Provenance: each value below was estimated by a machine-learned model emulating the named method, and none was calculated or measured. Some random noise has been added.

For reference, the ML-predicted r2SCAN interface segregation energy (referenced to the dopant inside the semiconductor, negative if the best interface site attracts it) for the Li/Ge(110) interface with substitutional P on the Ge site (remark: an idealized interface) is about -1.47 eV.
Here the best-site segregation energy for an interface between amorphous Ta0.8Zr0.2O2.4 and SiGe3(001) containing one Hf atom in an interstitial position (remark: an idealized interface; a learned potential made the glass) is given by ML-predicted r2SCAN as -6.6 eV.
The entry for Zn on the Si sublattice at the SiGe(110) face beneath a layer of Cu (remark: an idealized interface) records the ML-predicted r2SCAN bulk-to-interface transfer energy (dopant energy at the best interface site minus that in the semiconductor) as -0.95 eV.
For the segregation energy (energy change on moving the dopant from inside the semiconductor to its most stable interface site) of an interstitial Li atom at the interface between Hf5Ge3 and Si(111) (remark: an idealized interface), ML-predicted r2SCAN yields -0.51 eV.
The ML-predicted r2SCAN value of the segregation energy per atom (most stable interface position minus a position inside the semiconductor) for Bi at a site normally held by Ge at the interface that Ge(001) forms with PdSi (remark: an idealized interface) is -1.4 eV.
Estimated segregation energy per dopant atom for Te on the Si sublattice at the Si(001) face beneath a layer of amorphous Ta0.7Ga0.3O2.2 (remark: an idealized interface; a learned potential made the glass) (ML-predicted r2SCAN): -0.78 eV.
Density functional theory with ML-predicted r2SCAN puts the segregation energy (best interface site versus semiconductor bulk, negative values favour pile-up) for the amorphous Y2O3/SiGe(001) heterointerface hosting an extra F atom between lattice sites (remark: an idealized interface; a learned potential made the glass) at -2.5 eV.
With exchange and correlation described by ML-predicted r2SCAN, the dopant segregation energy for an extra Ag atom between lattice sites at the buried interface of amorphous PrYO3-covered Ge(001) (remark: an idealized interface; a learned potential made the glass) is -1.3 eV.
For interstitial Cr at the interface of Mo3Ge (A15) on Si(001) (remark: an idealized interface), the interface segregation energy (referenced to the dopant inside the semiconductor, negative if the best interface site attracts it) at the ML-predicted r2SCAN level of theory is about -2.9 eV.
For the Ir (fcc)/Si(110) heterointerface hosting the Sb_Si substitutional defect (remark: an idealized interface), ML-predicted r2SCAN gives the interfacial segregation energy as about -0.6 eV.
Entry for Au at an interstitial site at the amorphous Hf0.7Al0.3O1.59N0.18/SiGe(001) interface (remark: an idealized interface; a learned potential made the glass): ML-predicted r2SCAN interface segregation energy = -0.8 eV.
Based on ML-predicted r2SCAN, the segregation energy (dopant energy at the best interface site minus that inside the semiconductor) for As occupying one Ge site at the junction of Pt2Ge and Ge(001) (remark: an idealized interface) is estimated at -1.1 eV.
For the bulk-to-interface segregation energy for interstitial Co at the boundary between Si(111) and a film of Sr (remark: an idealized interface), the ML-predicted r2SCAN value is -2.4 eV.
